Predictions of a model fitted to DFT (not calculations)

ML-r²SCAN+rVV10 with HSE06 band edges gives β-YF3-structured YF3(001) with a Pb(001) overlayer an n-type SBH of 4.23 eV. ML-r²SCAN+rVV10 with HSE06 band edges predicts that K2NiF4-structured Sr2TiO4(001) with an Al(111) overlayer has an n-type SBH of -0.16 eV. ML-r²SCAN+rVV10 with HSE06 band edges gives BaO-ended cubic perovskite-structured BaTiO3(001) with a Ni(111) overlayer an n-type SBH of 1.81 eV. ML-r²SCAN+rVV10 with HSE06 band edges predicts that CuPd(110) on Ta2O5(110) (B-type pentoxide structure) has an n-type SBH of 2.17 eV. ML-r²SCAN+rVV10 with HSE06 band edges gives Sr-ended orthorhombic perovskite-structured SrSnO3(010) with an Ir(111) overlayer an n-type SBH of 0.92 eV. ML-r²SCAN+rVV10 with HSE06 band edges predicts that wurtzite-structured GaN(10−10) with a TiAl(101) overlayer has an n-type SBH of 0.93 eV. ML-r²SCAN+rVV10 with HSE06 band edges predicts that Sr-ended orthorhombic perovskite-structured SrHfO3(010) with an Au(001) overlayer has an n-type SBH of 3.40 eV. ML-r²SCAN+rVV10 with HSE06 band edges predicts that antifluorite-structured Li2O(111) with a CoAl(110) overlayer has an n-type SBH of 5.33 eV. ML-r²SCAN+rVV10 with HSE06 band edges gives ZrO2(110) (polar orthorhombic hafnia type) with a Mo(110) overlayer an n-type SBH of 1.60 eV. ML-r²SCAN+rVV10 with HSE06 band edges gives Sn-ended orthorhombic perovskite-structured CaSnO3(010) with a Pb(001) overlayer an n-type SBH of 1.17 eV. ML-r²SCAN+rVV10 with HSE06 band edges predicts that Sb(0001) on YAlO3(100) (orthorhombic perovskite structure) has an n-type SBH of 3.80 eV. ML-r²SCAN+rVV10 with HSE06 band edges predicts that rutile-structured ZnF2(110) with a La(111) overlayer has an n-type SBH of 0.65 eV.